Machine-learning estimates for known or invented materials:

With ML-HSE06 on a learned potential's paths, we obtain for gallium vacancy (V_{Ga}) diffusion in Ga₇BAs₈ (#1) (ion charge: 3, path: the easiest) an Em of 1.79 eV.